crystal; symmetry; system; method; remark; result
interface of GaSb0.0625As0.9375 with ZnS0.0625Se0.4375Te0.5 on a (001) GaP substrate; -; -; ML-HSE06 with spin–orbit coupling; this method failed a lab check; CBO (second layer relative to the first layer) 0.13 eV
Si–Ba–O glass (26.5 at.% Si, 10.3 at.% Ba and 63.2 at.% O); -; -; an ML model of a learned potential; -; density 3.20 g cm⁻³
CdMnTe3O12; R-3; -; ML-r2SCAN+U; -; ΔEf -1.18 eV per atom
Ge2CrLiSe3S; Cm; -; ML-HSE06; -; predicted E_gap 0.95 eV
ordered FeMo0.5W1.5Se2S4; Ama2; calculated at 300 K; ML-r²SCAN; -; phonon thermal conductivity of the isotopically pure crystal 29.4 W m-1 K-1
O2CuGa8; P4/mmm; -; ML-r²SCAN; -; modulus of elasticity in shear 20.6 GPa
Y3RuS6; R-3; -; ML-r²SCAN; -; bare plasma frequency ωpl 0.78 eV
bilayer FeI2; -; -; ML-r2SCAN+rVV10; this method failed a lab check; work of adhesion 0.216 J/m^2
Bi–La–O–N glass (43.1 at.% Bi, 6.4 at.% La, 2.5 at.% O and 47.9 at.% N); -; -; ML-r2SCAN with HSE06's shift; "a learned potential made the glass; this method failed a lab check"; predicted Eg (Tauc) 1.65 eV
Al–La–O glass (22.4 at.% Al, 17.6 at.% La and 60 at.% O); -; -; ML-r2SCAN+rVV10; a learned potential made the glass; density 4.78 g cm⁻³
interface of AlSb0.5As0.5 with In0.1875Al0.3125Ga0.5As on a (001) InP substrate; -; -; ML-HSE06 with spin–orbit coupling; this method failed a lab check; VBO (first layer relative to the second layer) 0.02 eV
SrO(100) (Fm-3m) grown on SrSb2O6(10-12) (P-31m); -; -; ML-r2SCAN+rVV10; this method failed a lab check; interfacial work of separation 1.16 J/m^2
Y5Rh2Sb; I4/mcm; -; ML-r²SCAN; -; bare plasma frequency ωpl 2.13 eV
LaScMn3Ru3O12; Imm2; calculated at 300 K; ML-r²SCAN; -; phonon thermal conductivity of the isotopically pure crystal 3.8 W m-1 K-1
Cu3Cr2O9; P-1; (100) facet; ML-r²SCAN; -; E_vac − E_VBM 7.23 eV
ordered Zr0.125Ti0.875O2; P1; calculated at 300 K; ML-r²SCAN; -; phonon thermal conductivity of the isotopically pure crystal 3.02 W m-1 K-1
interface of LaAlO3 with SrHfO3 on a (001) LSAT substrate; -; -; an ML model of a dielectric-dependent hybrid with spin–orbit coupling; this method failed a lab check; VBO (first layer relative to the second layer) 0.39 eV
P4/nmm Bi2OS2(001) on I-42m Cu2CdGeSe4(001); -; -; ML-r2SCAN+rVV10; this method failed a lab check; interfacial work of separation 0.50 J/m^2
MgSr2S3; Cmc2_1; lithium atom occupying a magnesium lattice site (Li(Mg)), Δμ at the growth limit of lowest defect ΔHf; ML-r2SCAN+rVV10 with HSE06 band edges; further charges may be stable; formation energy (EF = Eg/2) -0.14 eV
Mg11SnAs8; P-3m1; neutral Sn vacancy, Sn-rich; ML-r2SCAN+rVV10; -; E_f 0.68 eV
germanium disulfide; I-42d; sulfur-on-germanium antisite defect (S(Ge)); ML-HSE06; further charges may be stable; (+/0) CTL above the VBM 1.15 eV
TlBi(CO3)2; C2/c; -; ML-r²SCAN; -; effective mass (holes) 3.3 m0
La7Al(AsO4)8; C2/m; neutral missing oxygen atom (v(O)), O-rich; ML-r²SCAN; -; E_f 2.00 eV
Zn2SiTe2S2; P2_1/m; -; ML-r2SCAN+rVV10; -; CBM effective mass 0.40 m0